Machine-learning estimates, not calculations

[ML-predicted r2SCAN+rVV10] Ag(111) grown on CsAu(100) (remark: this method failed a lab check: work of separation): ideal work of separation = 0.98 J/m^2
[ML-predicted r2SCAN+rVV10] ZnO(10-10) grown on K3OI(100): ideal work of separation = 1.62 J/m^2
[ML-predicted r2SCAN+rVV10] Zr5Al3C(0001) grown on Nb6C5(110): ideal work of separation = 4.4 J/m^2
[ML-predicted r2SCAN+rVV10] I4/mmm TiGa3(112) on Pm-3n Nb3Au(100): ideal work of separation = 3.75 J/m^2
[ML-predicted r2SCAN+rVV10] AuSn(10-10) grown on LaSb(100): ideal work of separation = 1 J/m^2
[ML-predicted r2SCAN+rVV10] Al6Ge5(10-11) grown on CaPdF6(01-12): ideal work of separation = 4.21 J/m^2
[ML-predicted r2SCAN+rVV10] NiSi2(111) grown on BaSi2O5(100) (remark: this method failed a lab check: work of separation): ideal work of separation = 0.29 J/m^2
[ML-predicted r2SCAN+rVV10] NiMnSb(111) grown on Pd2Ge(10-10): ideal work of separation = 3.31 J/m^2
[ML-predicted r2SCAN+rVV10] Fm-3m Ni(110) on C2/m TaSb2(10-1): ideal work of separation = 2.45 J/m^2
[ML-predicted r2SCAN+rVV10] Ti2GaN(0001) grown on LaB6(111): ideal work of separation = 4.14 J/m^2
[ML-predicted r2SCAN+rVV10] KMgH3(100) grown on GaP(110): ideal work of separation = 0.7 J/m^2
[ML-predicted r2SCAN+rVV10] Rh2P(111) grown on SiC2N4(110) (remark: this method failed a lab check: work of separation): ideal work of separation = 0.46 J/m^2
[ML-predicted r2SCAN+rVV10] TiAl(101)–ζ-Fe2N-type V2C(111) interface (remark: this method has passed no lab check, and failed one on pairs that react): ideal work of separation = 3.58 J/m^2
[ML-predicted r2SCAN+rVV10] TaAs(103) grown on Th(110): ideal work of separation = 2.76 J/m^2
[ML-predicted r2SCAN+rVV10] Cr3C(001) grown on SrZn2As2(10-11) (remark: this method failed a lab check: work of separation): ideal work of separation = 2.54 J/m^2
[ML-predicted r2SCAN+rVV10] P6422 TaSi2(10-10) on Pnna BiNbO4(110) (remark: this method failed a lab check: work of separation): ideal work of separation = 2.45 J/m^2
[ML-predicted r2SCAN+rVV10] VTc(110) grown on Zr3Ge(100): ideal work of separation = 3.88 J/m^2
[ML-predicted r2SCAN+rVV10] IrGe4(0001) grown on ZrCoBi(110) (remark: this method failed a lab check: work of separation): ideal work of separation = 2.31 J/m^2
[ML-predicted r2SCAN+rVV10] Lu2Sn2O7(110) grown on BaZnF4(010): ideal work of separation = 0.81 J/m^2
[ML-predicted r2SCAN+rVV10] K(110) grown on Bi2Ru2O7(110): ideal work of separation = 1.54 J/m^2
[ML-predicted r2SCAN+rVV10] LaPb3(110) grown on Cu2GeSe3(010) (remark: this method failed a lab check: work of separation): ideal work of separation = 1.3 J/m^2
[ML-predicted r2SCAN+rVV10] YPt3(111) grown on La4Ti3O12(0001) (remark: this method failed a lab check: work of separation): ideal work of separation = 2.09 J/m^2
[ML-predicted r2SCAN+rVV10] ZrGe(010) grown on TlBiS2(0001) (remark: this method failed a lab check: work of separation): ideal work of separation = 1.09 J/m^2
[ML-predicted r2SCAN+rVV10] Nb5Te4(110) grown on AlGaN2(100) [wurtzite (11-20)] (remark: this method failed a lab check: work of separation): ideal work of separation = 0.89 J/m^2
[ML-predicted r2SCAN+rVV10] TmIn3(110) grown on MgAu(110): ideal work of separation = 1.78 J/m^2
[ML-predicted r2SCAN+rVV10] IrSi(101) grown on CuGaS2(110) (remark: this method failed a lab check: work of separation): ideal work of separation = 1.23 J/m^2
[ML-predicted r2SCAN+rVV10] Ce(111) on VSi-ended V3Si(001) (A15 structure) (remark: this method has passed no lab check, and failed one on pairs that react): ideal work of separation = 3.2 J/m^2
[ML-predicted r2SCAN+rVV10] TiSi2(010) [Cmcm] grown on ZrGe(010): ideal work of separation = 3.04 J/m^2
[ML-predicted r2SCAN+rVV10] NbAs(001) grown on cubic ZnS(100) (remark: this method failed a lab check: work of separation): ideal work of separation = 2.41 J/m^2
[ML-predicted r2SCAN+rVV10] BaS3(001) grown on Y2Ti2O7(100): ideal work of separation = 0.91 J/m^2
[ML-predicted r2SCAN+rVV10] NbSb2(10-1) grown on MoSe2(0001) (remark: this method failed a lab check: work of separation): ideal work of separation = 0.32 J/m^2
[ML-predicted r2SCAN+rVV10] P63/mmc Ru(10-11) on P-4m2 InGaP2(112) [zincblende (110)] (remark: this method failed a lab check: work of separation): ideal work of separation = 3.35 J/m^2